ML-r²SCAN+rVV10 predicts that rubidium calcium thorium sulfide (Rb₂CaThS₄) in P2/m, no. 10 has an energy difference between the first and second conduction bands of 0.6 eV.
ML-r²SCAN+rVV10 gives Ga₂I₁₈Np₂RbTh in C2/m, no. 12 an energy difference between the first and second conduction bands of 0.1 eV.
ML-r²SCAN predicts that Cl₂ORb₄ in I4̄, no. 82 has an energy difference between the first and second conduction bands of 2.0 eV.
ML-r²SCAN gives ZnTiO3 in R-3 an energy difference between the first and second conduction bands of 0.1 eV.
ML-r²SCAN predicts that rubidium silver actinium fluoride (RbAgAc₂F₈) in P2/m, no. 10 has an energy difference between the first and second conduction bands of 2.2 eV.
ML-r²SCAN predicts that CuN₂O₁₂Sn₂Sr₂ in P2₁2₁2₁, no. 19 has an energy difference between the first and second conduction bands of 0.0 eV.
ML-r²SCAN+U predicts that lanthanum gold oxide (La₄Au₂O₉) in P1̄, no. 2 has an energy difference between the first and second conduction bands of 1.0 eV.
ML-r²SCAN+rVV10 predicts that Cs2LaBiTe4 in P2/m has an energy difference between the first and second conduction bands of 0.4 eV.
ML-r²SCAN gives CaLi₂Se₂Te₂Th in Cc, no. 9 an energy difference between the first and second conduction bands of 0.5 eV.
ML-r²SCAN+rVV10 predicts that C₁₄H₂₂Br₄Ge₄ in P1̄, no. 2 has an energy difference between the first and second conduction bands of 0.3 eV.
ML-r²SCAN gives Na2CaThO4 in P2/m an energy difference between the first and second conduction bands of 0.7 eV.
ML-r²SCAN+rVV10 gives Ca2MgSb2 in Cmc21 an energy difference between the first and second conduction bands of 1.1 eV.